Machine-learning estimates, not calculations

Calculations on a film of NbGa3(001) on BaO2(001) with ML-r2SCAN+rVV10 (remark: this method failed a lab check: work of separation) yield a work of separation of 3.6 J/m².

With ML-r2SCAN+rVV10, we obtain for a film of orthorhombic SrZrO3(001) on NiFe2O4(100) [spinel (110)] a work of separation of 3 J/m².

Calculations on I4/mcm Fe2B(101) on I4/mmm Ba2ZnN2(101) with ML-r2SCAN+rVV10 (remark: this method failed a lab check: work of separation) yield a work of separation of 0.4 J/m².

With ML-r2SCAN+rVV10, we obtain for a film of TiRe(111) on Ba2CaWO6(101) (remark: this method failed a lab check: work of separation) a work of separation of 2 J/m².

Calculations on a film of Hf2S(0001) on BeF2(10-10) with ML-r2SCAN+rVV10 (remark: this method failed a lab check: work of separation) yield a work of separation of 1.3 J/m².

Calculations on a film of NiAl(110) on SrSn(111) with ML-r2SCAN+rVV10 yield a work of separation of 1.5 J/m².

With ML-r2SCAN+rVV10, we obtain for a film of CoB(210) on XeF2(101) (remark: this method failed a lab check: work of separation) a work of separation of 2 J/m².

Calculations on a film of Ti8C5(0001) on Ni3Sn4(100) with ML-r2SCAN+rVV10 yield a work of separation of 3.8 J/m².

With ML-r2SCAN+rVV10, we obtain for a film of YOF(0001) on RbLuO2(10-14) a work of separation of 0.5 J/m².

Calculations on Zr(0001) on TaN(11−20) (ε-TaN structure) with ML-r2SCAN+rVV10 (remark: this method has passed no lab check, and failed one on pairs that react) yield a work of separation of 4.1 J/m².

Calculations on Pm-3m AuZn(110) on R-3m CaCN2(01-12) with ML-r2SCAN+rVV10 (remark: this method failed a lab check: work of separation) yield a work of separation of 0.7 J/m².

With ML-r2SCAN+rVV10, we obtain for a film of SiSe2(100) on LuPO4(110) a work of separation of 0.2 J/m².

Calculations on a film of Cu(100) on Bi2TeO6(010) with ML-r2SCAN+rVV10 (remark: this method failed a lab check: work of separation) yield a work of separation of 1.6 J/m².

With ML-r2SCAN+rVV10, we obtain for Sc(0001) on a LaAlO3(10−14) (rhombohedral perovskite structure) substrate (remark: this method failed a lab check: a work of adhesion's change between two substrates) a work of separation of 2.6 J/m².

Calculations on a film of MnPt(110) on BaB2O4(11-20) with ML-r2SCAN+rVV10 (remark: this method failed a lab check: work of separation) yield a work of separation of 0.9 J/m².

Calculations on Ba(110) on a Ta2C(0001) (anti-CdI2 structure) substrate with ML-r2SCAN+rVV10 (remark: this method has passed no lab check, and failed one on pairs that react) yield a work of separation of 1.9 J/m².

Calculations on a film of Pd2B(101) on CdCN2(01-12) with ML-r2SCAN+rVV10 (remark: this method failed a lab check: work of separation) yield a work of separation of 0.8 J/m².

Calculations on a film of RuO2(100) on TiGa3(112) with ML-r2SCAN+rVV10 yield a work of separation of 3 J/m².

With ML-r2SCAN+rVV10, we obtain for a film of NiS(11-20) on LaMg(110) a work of separation of 3.2 J/m².

Calculations on a film of FeNi3(100) on Re(0001) with ML-r2SCAN+rVV10 yield a work of separation of 5.7 J/m².

With ML-r2SCAN+rVV10, we obtain for Au(001) on a HfO2(210) (polar orthorhombic hafnia structure) substrate (remark: this method failed a lab check: a work of adhesion's change between two substrates) a work of separation of 1 J/m².

With ML-r2SCAN+rVV10, we obtain for a film of HoRh(110) on Hf5Ge3(10-10) a work of separation of 3.3 J/m².

Calculations on R32 Ni3Se2(10-11) on P6/mmm YSi2(10-11) with ML-r2SCAN+rVV10 yield a work of separation of 1.3 J/m².

Calculations on a film of KCuO2(010) on Rb2O(111) with ML-r2SCAN+rVV10 yield a work of separation of 0.6 J/m².